Nb3Si on amorphous Al2O3
functional: ML-r²SCAN
remark: a learned potential made the glass
work of separation with slabs frozen at the interface geometry: 1.90 J/m2

crystalline Nb3HfC4 on amorphous HfO2 with 2 O/nm² between them
functional: ML-r²SCAN
remark: a learned potential made the glass
work of separation with slabs frozen at the interface geometry: 3.37 J/m2